According to ML-r2SCAN, orthorhombic Ga$_7$Ge$_2$ (space group Pmma, No. 51) has a plasma frequency of 7.00 eV.
According to ML-r2SCAN, trigonal LiTiTe$_2$ (space group P$\bar{3}$m1, No. 164) has a plasma frequency of 1.38 eV.
According to ML-r2SCAN, monoclinic Ca$_2$Zn$_7$InAg$_6$Sn (space group C2/c, No. 15) has a plasma frequency of 4.43 eV.
At the ML-r2SCAN+rVV10, from the Fermi surface level, Nb3S2 (space group I4/mmm) shows a direction-averaged plasma frequency of 4.52 eV.
According to ML-r2SCAN, tetragonal YRhIn$_5$ (space group P4/mmm, No. 123) has a plasma frequency of 4.99 eV.
At the ML-r2SCAN level, trigonal Sr$_4$MgMnZn$_8$Ga$_6$ (space group P$\bar{3}$m1, No. 164) shows a plasma frequency of 3.50 eV.
At the ML-r2SCAN, from the Fermi surface level, tetragonal Ba$_{21}$La$_6$O$_{26}$ (space group I4/mmm, No. 139) shows a direction-averaged plasma frequency of 2.35 eV.
According to ML-r2SCAN, tetragonal Pd$_2$ZnAl (space group I4/mmm, No. 139) has a plasma frequency of 7.77 eV.
At the ML-r2SCAN level, monoclinic La$_4$YIn (space group P2$_1$/m, No. 11) shows a plasma frequency of 2.21 eV.
At the ML-r2SCAN+rVV10 level, In4P3 (space group I-43d) shows a plasma frequency of 3.80 eV.
According to ML-r2SCAN, monoclinic Zr$_4$Ti$_3$Co$_2$ (space group C2/m, No. 12) has a plasma frequency of 2.30 eV.
At the ML-r2SCAN level, rhombohedral Mg$_8$Au$_6$Al (space group R$\bar{3}$, No. 148) shows a plasma frequency of 5.14 eV.
At the ML-r2SCAN level, rhombohedral TbHfN$_2$ (space group R$\bar{3}$m, No. 166) shows a plasma frequency of 6.47 eV.
According to ML-r2SCAN+rVV10, cubic Ba$_3$VN$_3$ (space group Fm$\bar{3}$m, No. 225) has a plasma frequency of 1.31 eV.
At the ML-r2SCAN level, monoclinic ordered Y$_2$In$_{0.5}$Ga$_{0.5}$ (space group P2$_1$/m, No. 11) shows a plasma frequency of 1.69 eV.
At the ML-r2SCAN level, Y4CTe3 (space group P4/mmm) shows a plasma frequency of 3.20 eV.
At the ML-r2SCAN level, PaSb2 (space group P4/nmm) shows a plasma frequency of 3.14 eV.
According to ML-r2SCAN, tetragonal Zr$_2$CuGa$_2$ (space group P4/mbm, No. 127) has a plasma frequency of 2.77 eV.
According to ML-r2SCAN, SrAl3Ir2 (space group F-43m) has a plasma frequency of 3.08 eV.
At the ML-r2SCAN level, orthorhombic LaMgGa (space group Pnma, No. 62) shows a plasma frequency of 1.13 eV.
According to ML-r2SCAN, monoclinic Sc$_5$SbTe$_5$ (space group C2/m, No. 12) has a plasma frequency of 2.98 eV.
At the ML-r2SCAN level, orthorhombic LaCo$_2$RhSi$_2$ (space group Imma, No. 74) shows a plasma frequency of 2.61 eV.
According to ML-r2SCAN, orthorhombic Nb$_6$Zn$_{14}$FeCu$_2$Ir$_2$ (space group Cmcm, No. 63) has a plasma frequency of 2.18 eV.
According to ML-r2SCAN, triclinic TaNi$_4$Pb (space group P$\bar{1}$, No. 2) has a plasma frequency of 2.69 eV.